Machine-learning estimates, not calculations

| crystal | functional | remark | work of separation (WoS) [J/m²] |
|---|---|---|---|
| P6222 NbSi2(0001) on P63/mmc Er(0001) | ML-predicted r²SCAN+rVV10 | - | 3.3 |
| P6_3/mmc TiSe(10-10) on a P4/nmm LiOH(001) substrate | ML-predicted r²SCAN+rVV10 | this method failed a lab check: work of separation | 0.2 |
| Fm-3m TiC(100) on an I4/m Hf5Te4(100) substrate | ML-predicted r²SCAN+rVV10 | - | 0.73 |
| Pm-3m MgPd(110) on a Fm-3m Li2Te(111) substrate | ML-predicted r²SCAN+rVV10 | this method failed a lab check: work of separation | 0.68 |